Compound  Symmetry  Case  Method  Result
Cs2NaBiO3  P21/m  -  ML-r2SCAN  isotope-pure κ_ph at T = 300 K, averaged over directions (BTE, r2SCAN) 0.9 W/(m·K)
orthorhombic Hg3Mg3Se2Te4  Pnma  temperature: 300  ML-r2SCAN+rVV10  isotope-pure κ_ph at T = 300 K, averaged over directions (BTE, r2SCAN) 0.4 W/(m·K)
CaSr2P2  P-3m1  at 300 K  ML-r2SCAN  monoisotopic lattice thermal conductivity 1.8 W/(m·K)
triclinic AlBiCdTe  P-1  at 300 kelvin  ML-r2SCAN  monoisotopic lattice thermal conductivity 2.3 W/(m·K)